Estimated by a model fitted to DFT

With ML-predicted r2SCAN+rVV10, we obtain for a NbAu2 (11-20)/YF3 (101) junction (remark: this method failed a lab check: work of separation) a work of separation of 0.8 J/m².
Calculations on P63/mmc TiSe(10-10) on R-3m PtCoO2(0001) with ML-predicted r2SCAN+rVV10 yield a work of separation of 4.3 J/m².
Calculations on an Y5Ge3 (0001)/TaN (10-10) (P-6m2) junction with ML-predicted r2SCAN+rVV10 yield a work of separation of 1.9 J/m².
Calculations on Im-3m V(110) on P63mc GaN(10-10) with ML-predicted r2SCAN+rVV10 (remark: this method failed a lab check: work of separation) yield a work of separation of 3.4 J/m².
Calculations on a TiB (101)/Pd2Si (10-10) junction with ML-predicted r2SCAN+rVV10 yield a work of separation of 4 J/m².
Calculations on a TiAlN2 (110) [rock salt (100)]/ScAl3 (110) junction with ML-predicted r2SCAN+rVV10 yield a work of separation of 1.4 J/m².
Calculations on a FeB (001)/Ti (10-10) junction with ML-predicted r2SCAN+rVV10 yield a work of separation of 4.5 J/m².
With ML-predicted r2SCAN+rVV10, we obtain for a Pd2Si (10-10)/Y3Ge5 (010) junction a work of separation of 2.4 J/m².
Calculations on I-42m Cu2CdGeTe4(001) on Pm-3m Na3OCl(100) with ML-predicted r2SCAN+rVV10 yield a work of separation of 0.9 J/m².
With ML-predicted r2SCAN+rVV10, we obtain for a PrB6 (111)/ScVO4 (100) junction (remark: this method failed a lab check: work of separation) a work of separation of 0.8 J/m².
Calculations on a TaB2 (10-12)/tetragonal MoO2 (001) junction with ML-predicted r2SCAN+rVV10 yield a work of separation of 2.8 J/m².
Calculations on the Ni (001)/Y2O3 (110) (bixbyite type) interface with ML-predicted r2SCAN+rVV10 (remark: this method failed a lab check: a work of adhesion's change between two substrates) yield a work of separation of 1.7 J/m².
Calculations on P63/m Si3N4(0001) on P-3m1 AgScSe2(10-10) with ML-predicted r2SCAN+rVV10 yield a work of separation of 1.7 J/m².
With ML-predicted r2SCAN+rVV10, we obtain for a TiIr3 (110)/RuO2 (100) junction a work of separation of 3.4 J/m².
Calculations on a Ba2ZnO3 (001)/LaOBr (001) junction with ML-predicted r2SCAN+rVV10 yield a work of separation of 0.4 J/m².
Calculations on a Ti (10-10)/YP (100) junction with ML-predicted r2SCAN+rVV10 yield a work of separation of 2.5 J/m².
With ML-predicted r2SCAN+rVV10, we obtain for a Mo5Ge3 (110)/NiAs (10-10) junction a work of separation of 2.8 J/m².
Calculations on a Cu (100)/Ba4As2O (001) junction with ML-predicted r2SCAN+rVV10 (remark: this method failed a lab check: work of separation) yield a work of separation of 1.2 J/m².
With ML-predicted r2SCAN+rVV10, we obtain for a NbB2 (10-11)/PtGe (001) junction a work of separation of 2.3 J/m².
Calculations on P-3m1 Ni2In3(10-10) on Pnma Pt2Ge3(001) with ML-predicted r2SCAN+rVV10 yield a work of separation of 2.3 J/m².
With ML-predicted r2SCAN+rVV10, we obtain for a MoP (10-10)/SmRh (110) junction a work of separation of 3.1 J/m².
Calculations on a PaN (111)/Cu2O (111) junction with ML-predicted r2SCAN+rVV10 (remark: this method failed a lab check: work of separation) yield a work of separation of 4.5 J/m².
Calculations on a Pt2Ge (10-10)/NiSb (0001) junction with ML-predicted r2SCAN+rVV10 yield a work of separation of 3.5 J/m².
With ML-predicted r2SCAN+rVV10, we obtain for a cubic GeTe (100)/HfGeO4 (001) junction a work of separation of 0.3 J/m².